Within ML-DFT (r2SCAN), Ag4In3P3 (space group P3m1) is found to have a bulk elastic modulus of 65 GPa.
an Im-3m Na(110)/P21/m Pt6Si5(001) stack was studied in ML-r2SCAN+rVV10 (remark: this method failed a lab check), where its work of separation equals 1.78 J m⁻².